Within ML-r2SCAN+rVV10, PaYK₂Se₄ [#10] is found to have a formation enthalpy of -1.79 eV atom⁻¹.
TeSeF [P-1] was studied in ML-r2SCAN+rVV10, where its formation enthalpy equals -0.83 eV atom⁻¹.
Within ML-DFT-r2SCAN, In₂NiLa₆ [#189] is found to have a formation enthalpy of -0.37 eV atom⁻¹.
Within ML-r2SCAN+U, PtCu₆O₈ [#2] is found to have a formation enthalpy of -0.74 eV atom⁻¹.